Surrogate-model predictions

crystal; method; remark; work of separation [J m⁻²]
CoAl(110) on a KBr(001) substrate; ML-predicted r2SCAN+rVV10; this method failed a lab check: a work of adhesion's change between two substrates; 0.33
WSi2(001) (I4/mmm)/BaAgP(0001) (P6_3/mmc); ML-predicted r2SCAN+rVV10; this method failed a lab check: work of separation; 0.86
MoN(10-10) (P6_3mc)/CoGe(001) (C2/m); ML-predicted r2SCAN+rVV10; -; 2.98
Na2S(111) (Fm-3m)/RbDyO2(0001) (R-3m); ML-predicted r2SCAN+rVV10; -; 0.37
Ni3Si(111) (Pm-3m)/CaF2(111) (Fm-3m); ML-predicted r2SCAN+rVV10; this method failed a lab check: work of separation; 0.48
RbSmO2(0001) (R-3m)/BaMg2Sb2(10-11) (P-3m1); ML-predicted r2SCAN+rVV10; -; 0.23
MgB2(10-11) (P6/mmm)/RuAl(110) (Pm-3m); ML-predicted r2SCAN+rVV10; -; 3.7
CoSn(10-10) (P6/mmm)/Ag2BaS2(10-11) (P-3m1); ML-predicted r2SCAN+rVV10; this method failed a lab check: work of separation; 1.17
Pm-3m ScPt(110) on Fd-3m LaPt2(110); ML-predicted r2SCAN+rVV10; -; 2.64
Co2FeAl(110) (Fm-3m)/Cu(100) (Fm-3m); ML-predicted r2SCAN+rVV10; -; 3.48
BiOF(001) (P4/nmm)/ZnP2(001) (P4_32_12); ML-predicted r2SCAN+rVV10; -; 0.43
TiIr3(110) (Pm-3m)/CuGaS2(110) (I-42d); ML-predicted r2SCAN+rVV10; this method failed a lab check: work of separation; 2.66
NbTe4(100) (P4/mcc)/RbIO3(11-20) (R3m); ML-predicted r2SCAN+rVV10; this method failed a lab check: work of separation; 0.29
SmRh(100) (Pm-3m)/Y2Ti2O7(110) (Fd-3m); ML-predicted r2SCAN+rVV10; this method failed a lab check: work of separation; 1.87
MoB2(10-14) (R-3m)/SrSe(100) (Fm-3m); ML-predicted r2SCAN+rVV10; this method failed a lab check: work of separation; 0.91
CdTe(110) (F-43m)/Na2PtO2(001) (Immm); ML-predicted r2SCAN+rVV10; -; 0.47
Mo3Al2C(100) (P4_132)/BaS3(001) (P-42_1m); ML-predicted r2SCAN+rVV10; this method failed a lab check: work of separation; 2.7
P-6m2 NbN(10-11) on Pm-3m YB6(111); ML-predicted r2SCAN+rVV10; -; 2.78
Pd(111) on ReB2(11−20) (rhenium diboride structure); ML-predicted r2SCAN+rVV10; this method has passed no lab check, and failed one on pairs that react; 4.6
HoRh(100) (Pm-3m)/Co(111) (Fm-3m); ML-predicted r2SCAN+rVV10; -; 3.84
Fm-3m SrS(100) on P63/mmc Na3As(0001); ML-predicted r2SCAN+rVV10; -; 0.51
I4/mmm In(001) on P63/mmc Mg(10-10); ML-predicted r2SCAN+rVV10; -; 1.25
LiO(11-20) (P6_3/mmc)/YAlO3(100) (Pnma); ML-predicted r2SCAN+rVV10; -; 1.9
R-3m Ti5Al2C3(0001) on I4/m Ga2Te5(100); ML-predicted r2SCAN+rVV10; this method failed a lab check: work of separation; 2.83
CuZn(110) on a Li2SiO3(100) substrate; ML-predicted r2SCAN+rVV10; this method failed a lab check: a work of adhesion's change between two substrates; 0.52
Fd-3m SrPd2(111) on R3m MoS2(0001); ML-predicted r2SCAN+rVV10; this method failed a lab check: work of separation; 1.22
NiCl2(0001) (R-3m)/CrI3(0001) (R-3); ML-predicted r2SCAN+rVV10; -; 0.3
Fm-3m Pt(100) on Fm-3m ZrO2(110); ML-predicted r2SCAN+rVV10; this method failed a lab check: work of separation; 1.54
NiB(010) (Cmcm)/Sr3Sn2O7(100) (Cmcm); ML-predicted r2SCAN+rVV10; this method failed a lab check: work of separation; 0.8
Fm-3m Cu(110) on F-43m HfPdSn(100); ML-predicted r2SCAN+rVV10; this method failed a lab check: work of separation; 2.82
Cu2SnTe3(010) (Imm2)/CdSnAs2(101) (I-42d); ML-predicted r2SCAN+rVV10; this method failed a lab check: work of separation; 0.54
I4/mcm CoSn2(100) on P-6m2 ZrTe(10-10); ML-predicted r2SCAN+rVV10; -; 0.63